Estimates for ideal, clean interfaces

Q: What does ML-r2SCAN+rVV10 give for face-centered cubic Pt(111)/hexagonal Mg(10-10)?
A: The work of separation is 3.67 J/m².

Task: estimate the ML-r2SCAN+rVV10 result for La(111)/rutile-structured RuO2(110) (remark: this method has passed no lab check, and failed one on pairs that react).
Answer: work of separation 4.7 J/m²

Q: What does ML-r2SCAN+rVV10 give for tetragonal Ta3B2(110)/hexagonal MoP(10-11)?
A: The work of separation is 5.13 J/m².

Q: What does ML-r2SCAN+rVV10 give for face-centered cubic Th(100)/cubic BeS(100) (remark: this method failed a lab check: work of separation)?
A: The work of separation is 1.79 J/m².

Task: estimate the ML-r2SCAN+rVV10 result for chalcopyrite CuInTe2(110)/orthorhombic ThSe2(101).
Answer: work of separation 0.56 J/m²

Q: What does ML-r2SCAN+rVV10 give for AgMg(110) on BaSO4(100) (baryte structure) (remark: this method failed a lab check: a work of adhesion's change between two substrates)?
A: The work of separation is 0.63 J/m².

Task: estimate the ML-r2SCAN+rVV10 result for cubic LaMg(110)/α-CaF2(110) (remark: this method failed a lab check: work of separation).
Answer: work of separation 1.23 J/m²

Task: estimate the ML-r2SCAN+rVV10 result for tetragonal Zr3Te(100)/MgCu2-type YNi2(100).
Answer: work of separation 3.03 J/m²

Task: estimate the ML-r2SCAN+rVV10 result for corundum-type Cr2O3(01-12)/trigonal CaSb2O6(10-12).
Answer: work of separation 1.72 J/m²

Task: estimate the ML-r2SCAN+rVV10 result for hexagonal LaGa2(0001)/bct In(001).
Answer: work of separation 2 J/m²

Q: What does ML-r2SCAN+rVV10 give for cubic PbF2(110)/tetragonal Bi2O2Te(103)?
A: The work of separation is 0.42 J/m².

Task: estimate the ML-r2SCAN+rVV10 result for monoclinic Ti8Se3(001)/fcc Cu(110).
Answer: work of separation 2.78 J/m²

Task: estimate the ML-r2SCAN+rVV10 result for face-centered cubic Au(100)/cubic TiW(100) [bcc (100)].
Answer: work of separation 3.93 J/m²

Q: What does ML-r2SCAN+rVV10 give for hexagonal Co(0001)/cubic HfPdSn(100) (remark: this method failed a lab check: work of separation)?
A: The work of separation is 3.41 J/m².

Task: estimate the ML-r2SCAN+rVV10 result for SnSe(100) [Pnma]/tetragonal Cs2HgO2(101).
Answer: work of separation 0.23 J/m²

Q: What does ML-r2SCAN+rVV10 give for Fm-3m Co2MnGa(100) on F-43m SiC(100) (remark: this method failed a lab check: work of separation)?
A: The work of separation is 5.26 J/m².

Task: estimate the ML-r2SCAN+rVV10 result for I4/mmm TiGa3(001) on P4/mmm MnIr(112).
Answer: work of separation 3.99 J/m²

Q: What does ML-r2SCAN+rVV10 give for cubic Co2MnSi(111)/orthorhombic Pb3O4(100) (remark: this method failed a lab check: work of separation)?
A: The work of separation is 2.5 J/m².

Task: estimate the ML-r2SCAN+rVV10 result for P-6m2 ZrTe(11-20) on I-42d CuInSe2(101) (remark: this method failed a lab check: work of separation).
Answer: work of separation 1.24 J/m²

Task: estimate the ML-r2SCAN+rVV10 result for cubic YH2(110)/cubic HfB12(110).
Answer: work of separation 3.65 J/m²

Task: estimate the ML-r2SCAN+rVV10 result for Y(0001) on Sr-ended SrZrO3(010) (orthorhombic perovskite structure) (remark: this method failed a lab check: a work of adhesion's change between two substrates).
Answer: work of separation 1.48 J/m²

Task: estimate the ML-r2SCAN+rVV10 result for I4/mcm CuAl2(101) on Cmcm HfGe2(001).
Answer: work of separation 2 J/m²

Task: estimate the ML-r2SCAN+rVV10 result for Ni(001)/MnP-structured NiGe(210) (remark: this method has passed no lab check, and failed one on pairs that react).
Answer: work of separation 3.32 J/m²

Task: estimate the ML-r2SCAN+rVV10 result for body-centered cubic V(110)/rhombohedral ZnGeO3(0001) (remark: this method failed a lab check: work of separation).
Answer: work of separation 2.04 J/m²

Task: estimate the ML-r2SCAN+rVV10 result for Os(0001)/Sr-ended orthorhombic perovskite-structured SrHfO3(101) (remark: this method failed a lab check: a work of adhesion's change between two substrates).
Answer: work of separation 0.87 J/m²

Task: estimate the ML-r2SCAN+rVV10 result for P63/mmc Ta2GaC(0001) on P63/mcm Zr5Si3(0001).
Answer: work of separation 4.55 J/m²

Q: What does ML-r2SCAN+rVV10 give for tetragonal Nb5Si3(100)/tetragonal NiSi3P4(100) (remark: this method failed a lab check: work of separation)?
A: The work of separation is 3.79 J/m².

Q: What does ML-r2SCAN+rVV10 give for B32 LiGa(111)/cubic AcH2(111)?
A: The work of separation is 1.22 J/m².

Task: estimate the ML-r2SCAN+rVV10 result for cubic PbTe(110)/tetragonal CuGaSe2(110).
Answer: work of separation 0.48 J/m²

Task: estimate the ML-r2SCAN+rVV10 result for tetragonal MoSi2(001)/cubic KBr(110) (remark: this method failed a lab check: work of separation).
Answer: work of separation 0.42 J/m²

Q: What does ML-r2SCAN+rVV10 give for cubic ZnSe(111)A/rhombohedral NaHoS2(0001)?
A: The work of separation is 0.58 J/m².

Q: What does ML-r2SCAN+rVV10 give for F-43m SiC(111)B on Fm-3m CaF2(111)?
A: The work of separation is 0.65 J/m².